# Machine-learning estimates for materials that may not exist (not calculations)

ML-r²SCAN run on VFeNiSi(1 0 0) (F-43m) finished: work function Φ = 4.35 eV
ML-r²SCAN run on Sc2BiSe (R-3m) finished: r2SCAN plasma frequency = 3.68 eV
ML-r²SCAN run on Ca6PbAs2Se(1 1 0) (Fm-3m) finished: valence band maximum below the vacuum level = 2.68 eV
ML-HSE06 run on LuHf2ON3 (Cmcm), Hf(i) center (remark: further charges may be stable) finished: (0/1+) level relative to the valence band maximum = 1.69 eV
ML-r2SCAN+rVV10 run on BaAg2AsSe4 (I222) finished: E_form = -0.64 eV atom⁻¹
ML-r2SCAN with hybrid band edges run on amorphous La0.6Ba0.4O1.7 on 4H-SiC (remark: a learned potential made the glass; this method failed a lab check) finished: conduction band offset (La0.6Ba0.4O1.7 relative to 4H-SiC) = -0.06 eV
ML-r2SCAN+rVV10 run on Sr2BiSbO6(10-14) (R-3) finished: valence band maximum below the vacuum level = 5.48 eV
ML-r2SCAN+rVV10 with HSE06 band edges run on Sc4N2Se3 (C2/c), Se on N's site (remark: further charges may be stable) finished: (0/1+) level relative to the valence band maximum = 1.99 eV
ML-r2SCAN with HSE06 band edges run on PbSnTe2 (P4/mmm), Mn(Te) center, in the growth that favours it most (remark: further charges may be stable) finished: formation energy with the Fermi level at midgap = 1.08 eV
ML-r2SCAN+rVV10 run on Mg2CdSe3 (Cc), (010) surface finished: surface formation energy = 0.57 J/m2
ML-r²SCAN run on a-Al0.61Si0.3Y0.09O1.65 (remark: a learned potential made the glass) finished: estimated band gap Eg including band-tail states = 4.42 eV
ML-r2SCAN+rVV10 run on a-Te0.36Se0.33Nb0.26P0.05 (remark: a learned potential made the glass) finished: modulus of elasticity in tension = 28.7 GPa
ML-HSE06 + SOC run on junction between Al0.0625Ga0.9375As0.5625Sb0.4375 and In0.25Al0.75As0.75Sb0.25 grown on ZnTe(001) (remark: this method failed a lab check) finished: hole barrier from Al0.0625Ga0.9375As0.5625Sb0.4375 into In0.25Al0.75As0.75Sb0.25 = 0.45 eV
ML-r2SCAN+rVV10 with HSE06 band edges run on 6H SiC(0001)A/orthorhombic Cs2Se3(010) finished: hole barrier from SiC into Cs2Se3 = -0.09 eV
ML-r²SCAN run on Gd4GeO8 (Pnma) finished: hole effective mass mh* = 2.68 m0
ML-r²SCAN run on Sc3Ir (Pm-3n), (211) surface finished: work function Φ = 3.21 eV
ML-r2SCAN+rVV10 run on Al(001)/ZrN(001) (rock salt structure) (remark: this method failed a lab check) finished: work of separation W_sep = 1.85 J/m2
ML-r²SCAN run on Pd2PtCu (I4/mmm) finished: unscreened plasma frequency = 5.52 eV
ML-r2SCAN+rVV10 run on rhombohedral NiBr2(0001) on cubic BaSnO3(110), fit 2 (remark: this method failed a lab check) finished: work of separation W_sep = 0.25 J/m2
ML-r2SCAN+rVV10 with HSE06 band edges run on bcc Nb(100)/rhombohedral CaGa2As2(11-20) stack (remark: this method failed a lab check) finished: n-type barrier height = 0.77 eV
ML-HSE06 run on BeCdSi2P4 (I-4), Y(Cd) center (remark: further charges may be stable) finished: (0/1+) level relative to the valence band maximum = 1.84 eV
ML-r²SCAN run on amorphous Ni82In18 (remark: a learned potential made the glass; the modulus is about 15% above a fully relaxed glass's) finished: modulus of elasticity in tension = 99 GPa
ML-r²SCAN run on Sr2AlO3Br (P4/nmm) finished: ε(0) = 11.3
ML-r2SCAN+U run on Cu2Ga2Te5(1 0 2) (Pna21) finished: valence band maximum below the vacuum level = 5.04 eV